# Estimates from a network trained on simulations for known or invented materials (not simulated directly)

* amorphous Ga20Se80 (at.%): ML-HSE06 (remark: a learned potential made the glass) estimated gap without tail states 1.84 eV
* amorphous Si69Mg24Al7 oxide: ML-HSE06 (remark: a learned potential made the glass) estimated gap with tail states 5.59 eV
* amorphous Ga6Ge22S72: ML-r²SCAN+D3 (remark: a learned potential made the glass) estimated gap without tail states 2.22 eV
* amorphous Si6As23Se71: ML-r²SCAN+D3 (remark: a learned potential made the glass) estimated gap without tail states 1.73 eV